ML estimates for possibly hypothetical materials (not calculations).

ML-r2SCAN+rVV10 with HSE06 band edges run on Cmc21 ZrGeTe4(010) on Pm-3m SrZrO3(100) finished: band offset VBM(ZrGeTe4) − VBM(SrZrO3) = 1.65 eV
ML-r2SCAN+rVV10 with HSE06 band edges run on Pnma MoO3(100) on Pm-3m SrTiO3(110) finished: band offset VBM(MoO3) − VBM(SrTiO3) = -2.14 eV
ML-r2SCAN+rVV10 with HSE06 band edges run on K2PtCl6 (100) on a MgSiN2 (010) substrate finished: band offset VBM(K2PtCl6) − VBM(MgSiN2) = -1.10 eV
ML-r2SCAN+rVV10 with HSE06 band edges run on VFeSb (100) on a KCl (100) substrate finished: band offset VBM(VFeSb) − VBM(KCl) = 4.37 eV
ML-r2SCAN+rVV10 with HSE06 band edges run on Cu2SiS3 (010) on a cubic C (111) substrate finished: band offset VBM(Cu2SiS3) − VBM(C) = 0.49 eV
ML-r2SCAN+rVV10 with HSE06 band edges run on LuPO4 (100) on a ZrSe2 (0001) substrate finished: band offset VBM(LuPO4) − VBM(ZrSe2) = -2.88 eV
ML-r2SCAN+rVV10 with HSE06 band edges run on Fd-3m Si(100) on Fm-3m SnTe(110) finished: band offset VBM(Si) − VBM(SnTe) = -0.66 eV
ML-r2SCAN+rVV10 with HSE06 band edges run on Th2N2Te (101) on a RbTmO2 (10-14) substrate (remark: 4f levels left out) finished: band offset VBM(Th2N2Te) − VBM(RbTmO2) = 2.57 eV
ML-r2SCAN+rVV10 with HSE06 band edges run on P-6m2 InSe(0001) on Ia-3 Ho2O3(110) (remark: 4f levels left out) finished: band offset VBM(InSe) − VBM(Ho2O3) = 0.50 eV
ML-r2SCAN+rVV10 with HSE06 band edges run on CuGaSe2 (101) on a La2SiO5 (100) substrate finished: band offset VBM(CuGaSe2) − VBM(La2SiO5) = 2.09 eV
ML-r2SCAN+rVV10 with HSE06 band edges run on Rb2PtS2 (001) on a KHgF3 (110) substrate finished: band offset VBM(Rb2PtS2) − VBM(KHgF3) = 1.74 eV
ML-r2SCAN+rVV10 with HSE06 band edges run on ZnF2 (110) on a BaSnF6 (01-12) substrate, lattice match 2 finished: band offset VBM(ZnF2) − VBM(BaSnF6) = 1.39 eV